Within ML-HSE06, Rb3K2AgF9 in C2/m, #12 is found to have an estimated minimum vertical gap between the valence and conduction bands of 1.55 eV.